Machine-learning estimates for known or invented materials (not first-principles results):

With ML-HSE06, we obtain for KMgAs3O9 (P-6c2) a refractive index n of 1.611.